Estimated by a model fitted to DFT

| crystal | functional | remark | work of separation [J m⁻²] |
|---|---|---|---|
| molybdenum ditelluride (0001) (P6_3/mmc)/barium orthostannate (001) (I4/mmm) junction | estimated r2SCAN+rVV10 | - | 0.4 |
| nickel(111) on diniobium carbide (01−12) (anti-CdI2 type) | estimated r2SCAN+rVV10 | this method has passed no lab check, and failed one on pairs that react | 3.8 |